Learned estimates of DFT results for materials that may not exist (not simulated directly).

| Crystal | Method | Remark | φBp [eV] |
|---|---|---|---|
| TiNi2Ga on ZnO(000-1) | ML-r²SCAN with HSE06 band edges | this method failed a lab check | 2.45 |
| Ti2AlC contact on ZnO(000-1) | ML-r²SCAN with HSE06 band edges | this method failed a lab check | 2.60 |
| Ni2In3 contact on c-BN(110) | ML-r²SCAN with HSE06 band edges | this method failed a lab check | 3.41 |
| PtGa2 on 4H-SiC(000-1) | ML-r²SCAN with HSE06 band edges | this method failed a lab check | 1.48 |
| VH2 contact on AlN(000-1) | ML-r²SCAN with HSE06 band edges | this method failed a lab check | 3.13 |
| V3B2 on GaAs(110) | ML-r²SCAN with HSE06 band edges | this method failed a lab check | 0.74 |
| ZrCu5 contact on GaP(100) | ML-r²SCAN with HSE06 band edges | this method failed a lab check | 1.23 |
| MgAu contact on H-terminated diamond(110) | ML-r²SCAN with HSE06 band edges | this method failed a lab check | 0.53 |
| BeCu on InGaAs2(001) | ML-r²SCAN with HSE06 band edges | this method failed a lab check | 0.59 |
| TiSb contact on ZnTe(110) | ML-r²SCAN with HSE06 band edges | this method failed a lab check | 0.89 |
| Y2In contact on InGaAs2(001) | ML-r²SCAN with HSE06 band edges | this method failed a lab check | 0.88 |
| CoZn13 contact on Si(100) | ML-r²SCAN with HSE06 band edges | this method failed a lab check | 0.58 |
| V3B2 on O-terminated diamond(001) | ML-r²SCAN with HSE06 band edges | this method failed a lab check | 2.14 |
| TaSn2 contact on InGaAs2(110) | ML-r²SCAN with HSE06 band edges | this method failed a lab check | 0.50 |
| Hf5Sn3 contact on 6H-SiC(0001) | ML-r²SCAN with HSE06 band edges | this method failed a lab check | 2.17 |
| CoGa3 contact on c-BN(110) | ML-r²SCAN with HSE06 band edges | this method failed a lab check | 3.23 |
| AuZn contact on SiGe(100) | ML-r²SCAN with HSE06 band edges | this method failed a lab check | 0.18 |
| NbZn3 contact on InGaAs2(001) | ML-r²SCAN with HSE06 band edges | this method failed a lab check | 0.57 |
| HfRu contact on Si(100), with interfacial Sb | ML-r²SCAN with HSE06 band edges | this method failed a lab check | 0.80 |
| TiIr3 contact on c-BN(110) | ML-r²SCAN with HSE06 band edges | this method failed a lab check | 2.58 |
| PtSi contact on GaN(0001) | ML-r²SCAN with HSE06 band edges | this method failed a lab check | 2.03 |
| HfRh on GaAs(110) | ML-r²SCAN with HSE06 band edges | this method failed a lab check | 0.69 |
| YGa contact on ZnTe(001) | ML-r²SCAN with HSE06 band edges | this method failed a lab check | 1.10 |
| LaH2 on CdTe(001) | ML-r²SCAN with HSE06 band edges | this method failed a lab check | 1.38 |
| V contact on AlGaN2(000-1) | ML-r²SCAN with HSE06 band edges | this method failed a lab check | 2.88 |
| ErAs contact on Ge(110) | ML-r²SCAN with HSE06 band edges | this method failed a lab check; 4f levels left out | 0.15 |
| HfRh3 contact on AlAs(001) | ML-r²SCAN with HSE06 band edges | this method failed a lab check | 1.14 |
| V2AlC contact on H-terminated diamond(110) | ML-r²SCAN with HSE06 band edges | this method failed a lab check | 0.25 |
| TiFe on Si(110) | ML-r²SCAN with HSE06 band edges | this method failed a lab check | 0.73 |
| CuAl2 contact on GaN(0001) | ML-r²SCAN with HSE06 band edges | this method failed a lab check | 2.55 |
| V3Sb contact on AlN(0001) | ML-r²SCAN with HSE06 band edges | this method failed a lab check | 3.46 |
| MoAl5 contact on β-Ga2O3(100) | ML-r²SCAN with HSE06 band edges | this method failed a lab check | 4.21 |